a-W72Ge22P6; ML-DFT-r2SCAN (remark: a learned potential made the glass; the modulus is about 15% above a fully relaxed glass's); Young's modulus of elasticity: 184 GPa
Y3GaO [Pm-3m], (110) surface; ML-DFT-r2SCAN; WF: 2.80 eV
Au4MnMg3 [No. 123]; ML-DFT-r2SCAN; ω_p: 7.04 eV
melt-quenched amorphous Si0.97B0.03O0.07N1.28; ML-r2SCAN+rVV10 (remark: a learned potential made the glass); mass density: 3.02 g/cm3